Estimated by a model fitted to DFT

ML-estimated HSE06 run on zinc blende InP, complex of phosphorus-site oxygen and phosphorus-site tellurium (O_P–Te_P) finished: binding energy E_b (positive means attraction) for neutral pair from neutral constituents = 0.43 eV
ML-predicted HSE06 run on bixbyite In2O3, complex of indium-site sodium and indium-site tin (Na_In–Sn_In) finished: binding energy E_b (positive means attraction) for Na_In (q = -2) + Sn_In (q = +1) ⇌ (Na_In-Sn_In) (q = -1) = 0.89 eV
ML-predicted HSE06 run on beta-N4Si3, complex of silicon-site beryllium and vanadium in an interstitial position finished: binding energy E_b (positive means attraction) for neutral pair from neutral constituents = 7.51 eV
ML-HSE06 run on monoclinic HfO2, complex of hafnium-site potassium and nitrogen in an interstitial position (K_Hf–N_i) finished: binding energy E_b (positive means attraction) for E_F at the CBM = -1.07 eV
estimated HSE06 run on wurtzite GaN, complex of gallium-site germanium and carbon in an interstitial position (Ge_Ga–C_i) finished: binding energy E_b (positive means attraction) for neutral pair from neutral constituents = 1.02 eV
ML-predicted HSE06 run on 4H-CSi, complex of carbon-site antimony and a silicon-on-carbon antisite (Sb_C–Si_C) finished: binding energy E_b (positive means attraction) for E_F at the CBM = -0.12 eV
ML-HSE06 run on diamond cubic Si [Fd-3m, No. 227], complex of vanadium in an interstitial position and vanadium in an interstitial position finished: binding energy E_b (positive means attraction) for E_F at midgap = 0.85 eV
ML-estimated HSE06 run on zinc-blende GaAs [F-43m], Ga on As's site next to Ti on Ga's site finished: binding energy E_b (positive means attraction) for neutral pair from neutral constituents = 1.05 eV
ML-estimated HSE06 run on diamond (C), complex of a substitutional aluminum dopant and manganese in an interstitial position (Al_C–Mn_i) finished: binding energy E_b (positive means attraction) for Al_C (q = -1) + Mn_i (q = 0) ⇌ (Al_C-Mn_i) (q = -1) = 1.06 eV
surrogate HSE06 run on alpha-quartz O2Si [P3221, No. 154], complex of silicon-site calcium and silicon-site copper (Ca_Si–Cu_Si) finished: binding energy E_b (positive means attraction) for E_F at midgap = -0.18 eV
ML-predicted HSE06 run on monoclinic ordered Hf0.5Zr0.5O2 [Pc, No. 7], complex of oxygen-site nitrogen and the oxygen self-interstitial (N_O–O_i), alloy in an ordered configuration finished: binding energy E_b (positive means attraction) for N_O (q = -1) + O_i (q = -2) ⇌ (N_O-O_i) (q = -3) = -0.02 eV
ML-HSE06 run on monoclinic ZrO2 [P21/c], Cu on Zr's site next to Ge on Zr's site finished: binding energy E_b (positive means attraction) for Cu_Zr (q = +1) + Ge_Zr (q = +1) ⇌ (Cu_Zr-Ge_Zr) (q = +2) = 0.44 eV
ML-estimated HSE06 run on wurtzite OZn [P63mc, No. 186], complex of zinc-site gallium and carbon in an interstitial position (Ga_Zn–C_i) finished: binding energy E_b (positive means attraction) for E_F at the VBM = -1.18 eV
ML-estimated HSE06 run on sphalerite-type CdTe, complex of tellurium-site phosphorus and cadmium-site titanium (P_Te–Ti_Cd) finished: binding energy E_b (positive means attraction) for P_Te (q = -1) + Ti_Cd (q = 0) ⇌ (P_Te-Ti_Cd) (q = -1) = 0.21 eV
ML-predicted HSE06 run on β-Ga2O3, complex of oxygen-site carbon and iron in an interstitial position (C_O–Fe_i) finished: binding energy E_b (positive means attraction) for C_O (q = 0) + Fe_i (q = +1) ⇌ (C_O-Fe_i) (q = +1) = 0.5 eV
ML-predicted HSE06 run on quartz-type GeO2, complex of germanium-site boron and copper in an interstitial position (B_Ge–Cu_i) finished: binding energy E_b (positive means attraction) for neutral pair from neutral constituents = 5 eV
ML-predicted HSE06 run on 2H-AlN, complex of aluminum-site boron and nitrogen-site iodine (B_Al–I_N) finished: binding energy E_b (positive means attraction) for B_Al (q = 0) + I_N (q = +2) ⇌ (B_Al-I_N) (q = +2) = 1.39 eV
surrogate HSE06 run on tetragonal O3SrTi [I4/mcm, No. 140], complex of oxygen-site nitrogen and strontium-site sodium (N_O–Na_Sr) finished: binding energy E_b (positive means attraction) for N_O (q = +5) + Na_Sr (q = -1) ⇌ (N_O-Na_Sr) (q = +4) = 0.55 eV
surrogate HSE06 run on cubic O3Sc2, complex of manganese in an interstitial position and the scandium self-interstitial (Mn_i–Sc_i) finished: binding energy E_b (positive means attraction) for Mn_i (q = 0) + Sc_i (q = +3) ⇌ (Mn_i-Sc_i) (q = +3) = 0.64 eV
ML-estimated HSE06 run on hexagonal BN, complex of boron-site hafnium and boron-site strontium (Hf_B–Sr_B) finished: binding energy E_b (positive means attraction) for E_F at the VBM = 0.82 eV
ML-estimated HSE06 run on cubic O3Y2 [Ia-3, No. 206], complex of oxygen-site nitrogen and carbon in an interstitial position (N_O–C_i) finished: binding energy E_b (positive means attraction) for neutral pair from neutral constituents = 2.09 eV
surrogate HSE06 run on α-Al2O3 [R-3c, No. 167], complex of aluminum-site beryllium and aluminum-site yttrium (Be_Al–Y_Al) finished: binding energy E_b (positive means attraction) for Be_Al (q = 0) + Y_Al (q = 0) ⇌ (Be_Al-Y_Al) (q = 0) = 0.51 eV
surrogate HSE06 run on alpha-Ge, complex of a substitutional carbon dopant and a substitutional titanium dopant (C_Ge–Ti_Ge) finished: binding energy E_b (positive means attraction) for neutral pair from neutral constituents = 0.35 eV
ML-estimated HSE06 run on 2H-MoS2 [P63/mmc], Mg on Mo's site next to Re on Mo's site finished: binding energy E_b (positive means attraction) for Mg_Mo (q = -2) + Re_Mo (q = +1) ⇌ (Mg_Mo-Re_Mo) (q = -1) = 0.98 eV
ML-estimated HSE06 run on cubic TeZn, complex of zinc-site carbon and tellurium-site gallium (C_Zn–Ga_Te) finished: binding energy E_b (positive means attraction) for C_Zn (q = +2) + Ga_Te (q = -1) ⇌ (C_Zn-Ga_Te) (q = +1) = 1.5 eV
surrogate HSE06 run on Si2N2O [Cmc21], vacancy of Si next to interstitial K finished: binding energy E_b (positive means attraction) for E_F at the VBM = 0.26 eV
ML-HSE06 run on bromellite (BeO), complex of beryllium-site hafnium and beryllium-site lithium (Hf_Be–Li_Be) finished: binding energy E_b (positive means attraction) for E_F at midgap = 1.34 eV
ML-HSE06 run on cubic BAs [F-43m], Ga on B's site next to interstitial Li finished: binding energy E_b (positive means attraction) for Ga_B (q = 0) + Li_i (q = +1) ⇌ (Ga_B-Li_i) (q = +1) = 0.19 eV
estimated HSE06 run on hexagonal La2O3 [P-3m1], Sn on La's site next to interstitial vanadium (V, which isn't a vacancy) finished: binding energy E_b (positive means attraction) for Sn_La (q = +1) + vanadium_i (q = +1) ⇌ (Sn_La-vanadium_i) (q = +2) = 0.77 eV
estimated HSE06 run on hafnon (HfO4Si), complex of hafnium-site tin and sodium in an interstitial position (Sn_Hf–Na_i) finished: binding energy E_b (positive means attraction) for Sn_Hf (q = -2) + Na_i (q = +1) ⇌ (Sn_Hf-Na_i) (q = -1) = 1.48 eV
ML-predicted HSE06 run on zinc blende AlAs, complex of aluminum-site germanium and aluminum-site antimony (Ge_Al–Sb_Al) finished: binding energy E_b (positive means attraction) for Ge_Al (q = +1) + Sb_Al (q = +1) ⇌ (Ge_Al-Sb_Al) (q = +2) = -0.28 eV
ML-predicted HSE06 run on cubic MgO (magnesium oxide) [Fm-3m, No. 225], complex of oxygen-site fluorine and magnesium-site phosphorus (F_O–P_Mg) finished: binding energy E_b (positive means attraction) for E_F at midgap = 0.13 eV